formula, symmetry, system, method, result
Sr2Pt4CuAs3, "P-4m2, No. 115", "v(As)^0, As-rich limit", ML-DFT (r2SCAN), total moment difference (final − initial) 0.00 μ_B
KInSe2, "I4/mcm, No. 140", -, ML-DD-r2SCANH with spin-orbit coupling, difference between the lowest direct and fundamental band gaps (E_dir − Eg) in DD-r2SCANH 0.083 eV